Estimates only: a machine-learned model predicted what each named method would give, and no value below is a calculation or measurement. Some random noise has been added.

For a system consisting of the defect in Ge made by adding tungsten at an interstitial site to the vacancy-dopant cluster As4V, the ML-predicted HSE06 interstitial trapping energy (energy before capture minus energy after, neutral charge states throughout) is 2.17 eV.
Based on ML-predicted r²SCAN, the bulk-to-interface segregation energy for the Ir/Si(110) interface with an interstitial fluorine atom (remark: an idealized interface) is estimated at -1.7 eV.
According to ML-predicted r²SCAN, the interfacial work of separation for an interface holding chlorine at a dose of 4.8e14 cm^-2 between Mo(110) and ScB2(10-11) (remark: not checked against measurements) equals 0.1 J/m2.
Going by ML-predicted HSE06, the pairing energy (neutral pair from neutral constituents, positive means attraction) for Fe on W's site next to interstitial O in 2H-WS2 (P63/mmc) should be about 1.1 eV.
We consider the copper–fluorine complex (Cuᵢ–Fᵢ) in cubic ZnS, for which the ML-predicted HSE06 E_bind (positive = bound) for neutral defects is about 3.2 eV.
Going by ML-predicted HSE06, the association energy (neutral pair from neutral constituents, isolated defects minus complex) for In on Ge's site next to interstitial vanadium in zinc-blende SiGe (F-43m, an ordered alloy) should be 1.64 eV.
ML-predicted r²SCAN work of separation after relaxation for TiN(001) on ε-TaN-structured TaN(11-20) with a sheet density of 1.1e15 boron atoms per cm² between them (remark: not checked against measurements): 1.77 J/m2.
This section concerns the Bi(Si)-O(i) associate in silicon (Si), whose binding energy (positive if they attract) (between neutral defects) in ML-predicted HSE06 is 0.6 eV.
Within the ML-predicted r²SCAN approximation, the segregation energy (minimum dopant energy over interface sites minus its energy within the semiconductor) for an extra silver atom between lattice sites where PdSi (MnP type) meets Si(110) (remark: an idealized interface) takes the value about -1.9 eV.
Here the relaxed work of separation (cost per unit area of detaching the film, with the impurity on the more favourable face) for HfSi2(111) coated with Bi(0001), with a sheet density of 1.1e15 hydrogen atoms per cm² at the boundary (remark: this method has passed no lab check, and failed one on pairs that react) is given by ML-predicted r2SCAN+rVV10 as 0.59 J/m2.
Q: What is the ML-predicted HSE06 binding energy of the complex (neutral pair from neutral constituents, isolated defects minus complex) for an interstitial F atom adjacent to an interstitial S atom in ZnTe? A: 1.6 eV.
We report the ML-predicted r²SCAN interface segregation energy (lowest-energy interface site minus semiconductor bulk site) for substitutional aluminum at the interface of HfSi (FeB type) on Ge(110) (remark: an idealized interface) as about -0.7 eV.
Evaluating the attachment energy (one extra neutral interstitial joining a neutral cluster, positive if bound) for one lithium atom in an interstitial position attached to the Si3V complex in Ge with ML-predicted HSE06 gives 1.51 eV.
For Cr(110) bonded to Ti-terminated Ti5Si3(0001) with chlorine at 9.8 atoms per nm² in between (remark: not checked against measurements), the ML-predicted r²SCAN relaxed work of separation is 0.54 J/m2.
For the Ru_{i}–Cl_{C} complex in 3C-silicon carbide, we find the ML-predicted HSE06 association energy (isolated defects minus complex) for neutral defects to be 2.22 eV.
ML-predicted r2SCAN+rVV10 predicts the relaxed work of separation (impurity left on the energetically preferred surface) for the W(110)/WO2(111) boundary decorated with titanium at 9.1 atoms per nm² (remark: this method has passed no lab check, and failed one on pairs that react) to be 3.4 J/m2.
